## P6₃/mcm Hf₅Si₃(10-10) on a Fm-3m BaF₂(110) substrate
ML-r2SCAN+rVV10 results
remark: this method failed a lab check
work of interfacial separation: 1.07 J m⁻²

## RbCrSnTe3 (P21/m), (001) surface, from the bulk band edges
ML-HSE06 results
E_vac − E_VBM: 3.54 eV

## Ru solute in Au at 550 K
ML-r2SCAN results
ΔG_seg at grain boundaries: -0.10 eV

## CdSb₂F₁₂ (I-4, No. 82)
ML-r2SCAN and r2SCAN+rVV10 results
optical dielectric constant: 2.19

## AlP0.375Sb0.625/In0.875Al0.125P on InP(110)
ML-HSE06 with spin–orbit coupling results
remark: this method failed a lab check
valence band lineup (AlP₀.₃₇₅Sb₀.₆₂₅ measured from In₀.₈₇₅Al₀.₁₂₅P): 0.53 eV

## LiLu₃O₅ (C2/m, No. 12), (201) surface
ML-r2SCAN+rVV10 results
specific surface energy: 1.16 J m⁻²

## BaBi3O8 (P42/m)
ML-DD-RSH-CAM with spin-orbit coupling results
predicted bandgap energy: 1.58 eV

## junction between β-Al₀.₂₅Ga₁.₇₅O₃ and β-Al₀.₂₅In₀.₅Ga₁.₂₅O₃, pseudomorphic on β-Sc₂O₃(001)
an ML model of a dielectric-dependent hybrid with spin–orbit coupling results
remark: this method failed a lab check
valence band lineup (β-Al₀.₂₅Ga₁.₇₅O₃ measured from β-Al₀.₂₅In₀.₅Ga₁.₂₅O₃): -0.14 eV

## Sr₃(AsO₄)₂ (R-3m, No. 166), (01-15) surface, from the bulk band edges
ML-HSE06 results
E_vac − E_VBM: 8.02 eV

## Rb4Cu6O5 (P-62c), (21-30) surface
ML-r2SCAN+U results
E_vac − E_VBM: 2.62 eV

## CuWB (Cmcm, No. 63), (111) surface
an ML model of the study of adsorption in HSE06 (starting from r2SCAN's structures) results
ΔE_ads(CO) at the HSE06 level: -1.78 eV

## amorphous Si₀.₄₁La₀.₃Mg₀.₂₉O₁.₅₆
ML-HSE06 results
remark: a learned potential made the glass
predicted Eg including tail states: 5.58 eV

## Im-3m W(110) on R-3m MgCN2(01-12)
ML-r2SCAN+rVV10 with HSE06 band edges results
remark: this method failed a lab check
electron barrier height: 2.01 eV

## Mo(110) on YAlO3(010) (orthorhombic perovskite structure)
ML-r2SCAN+rVV10 with HSE06 band edges results
electron barrier height: 3.52 eV

## Li₂ZnSnS₄ (I-42m, No. 121), (001) surface, from the bulk band edges
ML-r2SCAN results
E_vac − E_VBM: 5.23 eV

## KLiReF₆ (P-31c, No. 163)
ML-r2SCAN results
predicted bandgap energy: 2.80 eV